Machine-learning estimates, not calculations

{"formula": "rutile SnO2", "sg": "P4_2/mnm", "case": "O-site Ga next to Sn-site Mg", "xc": "ML-HSE06 hybrid DFT", "binding energy Eb (Ga_O³⁺ + Mg_Sn²⁻ -> (Ga_O–Mg_Sn)⁺, energy released on pairing) [eV]": 3.81}
{"formula": "AlN", "case": "Al vacancy defect next to K at an interstitial site", "xc": "ML-predicted HSE06 hybrid DFT", "remark": "shallow levels aren't counted", "(+/0) charge transition level above the VBM [eV]": 1.18}